ML-r2SCAN predicts that La2Mo3O12 (C2/c) has an electron band mass of 4.2 m_0.

ML-r²SCAN with HSE06 band edges predicts that an iron dopant on a magnesium site (FeMg) in magnesium selenite (MgSeO3) (Pnma) (in the growth that favours it most) (remark: further charges may be stable) has a defect formation energy at mid-gap of 1.01 eV.

ML-r²SCAN+rVV10 predicts that orthorhombic TiSi (110) on orthorhombic PbZrO3 (001) (remark: this method failed a lab check) has a work per unit area to separate the interface into two free surfaces of 1.70 J/m^2.

ML-HSE06 gives Ba8Se8O23(O2) (Pmmm) a predicted band-gap energy of 4.66 eV.

an ML model of an optimally tuned hybrid with spin-orbit coupling predicts that MgZn2P2 (P-3m1) has a predicted band-gap energy of 1.42 eV.

ML-HSE06 on a learned potential's paths predicts that copper vacancy diffusion in Sr2Cu2TeO6Br2 (P2_1/c) (ion charge: 2, path: the easiest) has an E_m of 1.25 eV.

ML-r²SCAN+rVV10 predicts that Cs2KBeIn2Cl9 (P21/c) has an electron band mass of 2.31 m_0.

ML-r²SCAN with HSE06 band edges gives a chlorine dopant on a fluorine site (ClF) in zirconium tetrafluoride (ZrF4) (P2_1/c) (remark: further charges may be stable) a (+1/0) thermodynamic transition level above the valence band edge of 2.23 eV.

ML-r²SCAN+rVV10 predicts that the (11-22) surface of ZnInNiN3 (P-6m2) has a surface energy σ of 1.08 J/m^2.

ML-r²SCAN+rVV10 gives the (001) surface of Ag2Zr2P2S11 (Pnma) (from the bulk band edges) an IP of 6.08 eV.

ML-r2SCAN predicts that La2Mg3N4(100) surface (P2_1/c) has an IP of 2.89 eV.

ML-r2SCAN predicts that Ra5CaY3As3O18 (P-6) (remark: without LO-TO splitting) has a highest phonon wavenumber at q = 0 (without LO–TO splitting) of 777 cm-1.